Surrogate-model predictions

| Crystal | Theory | Remark | Work of separation [J/m²] |
|---|---|---|---|
| monoclinic NbSe₃ (001)/cubic CsPbF₃ (100) | ML-estimated r2SCAN+rVV10 | this method failed a lab check: work of separation | 0.4 |
| tetragonal MoB (001)/monoclinic As₂S₃ (010) | ML-estimated r2SCAN+rVV10 | this method failed a lab check: work of separation | 1.2 |
| cubic YPd₃ (100)/cubic NaCl (100) | ML-estimated r2SCAN+rVV10 | this method failed a lab check: work of separation | 1 |
| cubic Co₂MnGa (110)/hexagonal K₃P (10-10) | ML-estimated r2SCAN+rVV10 | this method failed a lab check: work of separation | 0.7 |
| Pnma ZrPtGe(100) on Pnma NdScO3(101) | ML-estimated r2SCAN+rVV10 | this method failed a lab check: work of separation | 2.4 |
| cubic Co₂MnSi (110)/hexagonal AuSn (0001) | ML-estimated r2SCAN+rVV10 | - | 2.4 |
| cubic ZrC (100)/hexagonal InGaO₃ (0001) | ML-estimated r2SCAN+rVV10 | this method failed a lab check: work of separation | 1.6 |
| P-31m Ta2N(10-10) on Pbcn V2C(110) | ML-estimated r2SCAN+rVV10 | - | 5.1 |
| tetragonal Ir₃Si (001)/face-centered cubic Pd (100) | ML-estimated r2SCAN+rVV10 | - | 4.6 |
| hexagonal NbAu₂ (11-20)/orthorhombic Bi₂TeO₆ (010) | ML-estimated r2SCAN+rVV10 | this method failed a lab check: work of separation | 2.4 |
| CrSi2-type NbGe₂ (10-11)/cubic MgS (100) | ML-estimated r2SCAN+rVV10 | this method failed a lab check: work of separation | 0.6 |
| Sn (100) on ZnF₂ (100) (rutile type) | ML-estimated r2SCAN+rVV10 | this method has passed no lab check, and failed one on pairs that react | 0.3 |